Surrogate-model predictions for real and hypothetical materials (not calculations):

When Sr<sub>2</sub>Zn<sub>6</sub>GeSi (space group C2/m) is calculated with ML-r²SCAN, the real part ε<sub>1</sub> of the complex permittivity for 633 nm light is 2.4.
We ran ML-r²SCAN on YIr<sub>2</sub>Ge<sub>2</sub> (space group P4/nmm) and found that its real part ε<sub>1</sub> of the complex permittivity for 633 nm light is -0.9.
When Hf9Ti6In5 (space group C2/m) is calculated with ML-r²SCAN, the real part ε<sub>1</sub> of the complex permittivity for 633 nm light is -0.1.
We ran ML-r²SCAN on Sr<sub>4</sub>Ca<sub>2</sub>InPd<sub>2</sub>Pt (space group Fdd2) and found that its real part ε<sub>1</sub> of the complex permittivity for 633 nm light is -6.9.
When BaZr<sub>5</sub>AsPdPb<sub>3</sub> (space group Imm2) is calculated with ML-r²SCAN, the real part ε<sub>1</sub> of the complex permittivity for 633 nm light is 4.3.
When La3RhC4 (space group C2/m) is calculated with ML-r²SCAN, the real part ε<sub>1</sub> of the complex permittivity for 633 nm light is -2.1.
When SrY<sub>4</sub>Sb<sub>5</sub> (space group P4/mmm) is calculated with ML-r²SCAN, the real part ε<sub>1</sub> of the complex permittivity for 633 nm light is 5.5.
We ran ML-r²SCAN on MnCr<sub>3</sub>Ga<sub>3</sub>Ru<sub>2</sub>Rh<sub>3</sub> (space group F-43m) and found that its real part ε<sub>1</sub> of the complex permittivity for 633 nm light is 7.9.
When Hf<sub>3</sub>Zr<sub>9</sub>In<sub>6</sub>W<sub>7</sub>N<sub>26</sub> (space group C2/m) is calculated with ML-r²SCAN, the real part ε<sub>1</sub> of the complex permittivity for 633 nm light is 6.6.
We ran ML-r²SCAN on Sc<sub>2</sub>TaSi<sub>2</sub>Sb<sub>2</sub>N<sub>6</sub> (space group P-6m2) and found that its real part ε<sub>1</sub> of the complex permittivity for 633 nm light is 3.2.
When Nb<sub>2</sub>P (space group I4/mmm) is calculated with ML-r²SCAN, the real part ε<sub>1</sub> of the complex permittivity for 633 nm light is -0.6.
When Y<sub>3</sub>TiPt<sub>2</sub>Zn<sub>3</sub> (space group P-62m) is calculated with ML-r²SCAN, the real part ε<sub>1</sub> of the complex permittivity for 633 nm light is -5.2.
When YMg<sub>8</sub>Cu<sub>4</sub> (space group I4/mmm) is calculated with ML-r²SCAN, the real part ε<sub>1</sub> of the complex permittivity for 633 nm light is -10.9.
We ran ML-r²SCAN on SrHf<sub>3</sub>N<sub>4</sub> (space group Pm-3m) and found that its real part ε<sub>1</sub> of the complex permittivity for 633 nm light is -3.7.
We ran ML-r²SCAN on CaZnRh2Ga4 (space group Pmm2) and found that its real part ε<sub>1</sub> of the complex permittivity for 633 nm light is -5.7.
When Ag3Mg4Al4 (space group P-1) is calculated with ML-r²SCAN, the real part ε<sub>1</sub> of the complex permittivity for 633 nm light is -24.2.
When NbCu2 (space group Fd-3m) is calculated with ML-r²SCAN, the real part ε<sub>1</sub> of the complex permittivity for 633 nm light is -6.0.
We ran ML-r²SCAN on La<sub>4</sub>CuZnAl<sub>2</sub> (space group R3m) and found that its real part ε<sub>1</sub> of the complex permittivity for 633 nm light is -5.4.
When La<sub>2</sub>Pd<sub>5</sub>As (space group Cm) is calculated with ML-r²SCAN, the real part ε<sub>1</sub> of the complex permittivity for 633 nm light is 2.6.
We ran ML-r²SCAN on Hf3Fe5Si2 (space group P4/mbm) and found that its real part ε<sub>1</sub> of the complex permittivity for 633 nm light is 9.6.
When CaCrGa<sub>3</sub> (space group Cmcm) is calculated with ML-r²SCAN, the real part ε<sub>1</sub> of the complex permittivity for 633 nm light is 4.0.
We ran ML-r²SCAN on FeCu<sub>5</sub>Ga<sub>2</sub> (space group P4/mmm) and found that its real part ε<sub>1</sub> of the complex permittivity for 633 nm light is -9.6.
When Ge<sub>2</sub>WRh (space group P4/mmm) is calculated with ML-r²SCAN, the real part ε<sub>1</sub> of the complex permittivity for 633 nm light is 2.2.
We ran ML-r²SCAN on La<sub>4</sub>NiPt<sub>3</sub> (space group Pmm2) and found that its real part ε<sub>1</sub> of the complex permittivity for 633 nm light is 1.9.
We ran ML-r²SCAN on NbTeIr<sub>2</sub> (space group Pmmm) and found that its real part ε<sub>1</sub> of the complex permittivity for 633 nm light is 10.0.
When ThRuGe<sub>3</sub> (space group Imma) is calculated with ML-r²SCAN, the real part ε<sub>1</sub> of the complex permittivity for 633 nm light is 8.1.
When BaYMn<sub>2</sub>O<sub>5</sub> (space group P4/mmm) is calculated with ML-r²SCAN+U, the real part ε<sub>1</sub> of the complex permittivity for 633 nm light is 2.8.
We ran ML-r²SCAN on Hf<sub>3</sub>ZrC<sub>4</sub> (space group Pm-3m) and found that its real part ε<sub>1</sub> of the complex permittivity for 633 nm light is 3.5.
We ran ML-r²SCAN on TiNbMoAl (space group F-43m) and found that its real part ε<sub>1</sub> of the complex permittivity for 633 nm light is 2.9.
We ran ML-r²SCAN+rVV10 on Sn<sub>4</sub>SbTeS<sub>2</sub> (space group P2/m) and found that its real part ε<sub>1</sub> of the complex permittivity for 633 nm light is -4.7.
When Rh2FeSb (space group I4/mmm) is calculated with ML-r²SCAN, the real part ε<sub>1</sub> of the complex permittivity for 633 nm light is 7.7.
When Hf<sub>3</sub>Zr<sub>4</sub>Ga<sub>3</sub>Pt<sub>6</sub> (space group P6<sub>3</sub>/mcm) is calculated with ML-r²SCAN, the real part ε<sub>1</sub> of the complex permittivity for 633 nm light is 8.2.